Estimates, from a fitted model

For each compound: ML-estimated band gap [eV]; ML-estimated volume per atom [Å^3]; ML-estimated highest optical mode frequency [THz]; ML-estimated shear modulus [GPa]; ML-estimated polycrystalline bulk modulus [GPa]
Ca<sub>3</sub>Si<sub>0.86</sub>Ge<sub>0.14</sub>O: 0.83 21.2 12.3 44.8 67
Na<sub>3</sub>ZnGe<sub>2</sub>S<sub>11</sub>In<sub>3</sub>: 3.16 24.6 12.8 12.9 27
Ni<sub>0.1</sub>Mn<sub>1.9</sub>GeSe<sub>4</sub>: 1.56 23.4 8.50 20.8 42
O<sub>14</sub>P<sub>5</sub>Pr: 7.42 13.14 39.1 30.7 54
La<sub>2</sub>FePO<sub>7</sub>: 2.62 12.97 31.8 54 130
NaMnC<sub>3</sub>Ga<sub>3</sub>: 1.16 13.47 26.2 55 90
Zn0.97Cd0.03Te (F-43m): 2.24 28.3 5.63 22.8 50
Cs3P (P63/mmc): 0.98 44.0 5.17 4.96 13